# ML estimates for known or invented materials

| formula | space group | method | elastic constant (C13) [GPa] |
|---|---|---|---|
| CaBaSi | C2/c, monoclinic | ML-r²SCAN | 17 |
| SrMgSnP2O8 | P-1, triclinic | ML-r²SCAN | 23 |
| Ti3Mg4O10 | Cmce, orthorhombic | ML-r²SCAN+U | 108 |
| Ga2Ni2Al | P42/mnm | ML-r²SCAN | 92 |
| Ga2PdRuRh2 | I-42d, tetragonal | ML-r²SCAN | 176 |
| Al2W | I4/mmm, tetragonal | ML-r²SCAN | 111 |
| Cu2Sr2Si3As4 | P21/m, monoclinic | ML-r²SCAN | 36 |
| YAgGe | P-62m | ML-r²SCAN | 62 |